Surrogate-model predictions

formula, functional, work of separation [J/m²]
Dy(0001)/ThGe(100) interface, ML-predicted r²SCAN+rVV10, 2.26
Hf3Te2(001)/Zr3Ge(100) interface, ML-predicted r²SCAN+rVV10, 1.43
Ti8Se3(001)/Sc2C(01-11) interface, ML-predicted r²SCAN+rVV10, 2.33
LaRu2(111)/LuPd(110) interface, ML-predicted r²SCAN+rVV10, 2.5